# Approximate values from a learned model for materials that may not exist (not simulated directly)

## GdIrBr6 (space group C2)
ML-HSE06 hybrid DFT results
estimated band gap: 3.13 eV

## Na2Pd(BrO2)4 (space group Pna21)
ML-HSE06 hybrid DFT results
estimated band gap: 3.37 eV

## (SiF3)(SbF4) (space group P213)
ML-HSE06+D3 results
estimated band gap: 6.85 eV

## O12 Sm6 W1 (space group #148)
ML-HSE06 hybrid DFT results
remark: 4f levels left out
estimated band gap: 4.53 eV

## Co1 K1 O6 Tc1 (space group #149)
ML-HSE06 hybrid DFT results
estimated band gap: 2.16 eV

## calcium magnesium orthosilicate (space group #62)
ML-GW (G0W0@r²SCAN) results
estimated band gap: 7.91 eV

## Ga2CoPd2O8 (space group Cc)
ML-HSE06 hybrid DFT results
estimated band gap: 1.88 eV

## Zn3Te2S (space group Cc)
ML-DD-RSH-CAM with spin-orbit coupling results
estimated band gap: 2.51 eV

## SnRe₄·5H₂O (space group #15)
ML-HSE06 hybrid DFT results
estimated band gap: 2.67 eV

## Cr8 S8 Se3 Te1 (space group #82)
ML-G0W0 with spin-orbit coupling results
estimated band gap: 0.80 eV

## Cu1 Ga1 Ge1 Te4 (space group #82)
ML-HSE06 hybrid DFT results
estimated band gap: 0.81 eV

## B5 N1 Si1 (space group #8)
ML-DD-RSH-CAM with spin-orbit coupling results
estimated band gap: 2.22 eV

## Ag3 Bi1 La2 S4 Se2 (space group #57)
ML-HSE06 hybrid DFT results
estimated band gap: 1.55 eV

## Cd1 O5 Te2 (space group #133)
ML-HSE06 hybrid DFT results
estimated band gap: 3.99 eV

## As1 H1 Mn2 O5 (space group #58)
ML-HSE06 hybrid DFT results
estimated band gap: 3.29 eV

## F7 Ga1 Tl4 (space group #12)
ML-HSE06 hybrid DFT results
estimated band gap: 4.19 eV

## As1 Ge3 Li1 Te5 (space group #8)
ML-GW (G0W0@r²SCAN) results
estimated band gap: 0.72 eV

## O4 Sr2 Zr1 (space group #139)
ML-HSE06 hybrid DFT results
estimated band gap: 4.80 eV

## Cs2BeGa3CuTe7 (space group P21/c)
ML-DD-r²SCANH with spin-orbit coupling results
estimated band gap: 2.01 eV

## CuMnGeSe4 (space group Pm)
ML-HSE06 hybrid DFT results
estimated band gap: 0.00 eV

## Sr2ZnAsN (space group Fmmm)
ML-HSE06 hybrid DFT results
estimated band gap: 1.02 eV

## Ag1 Cs1 S1 Se2 Zr1 (space group #63)
ML-G0W0 with spin-orbit coupling results
estimated band gap: 1.36 eV

## F6 Rh1 Sr1 (space group #225)
ML-HSE06 hybrid DFT results
estimated band gap: 2.25 eV

## KCaCrCl6 (space group P-31c)
ML-HSE06 hybrid DFT results
estimated band gap: 4.27 eV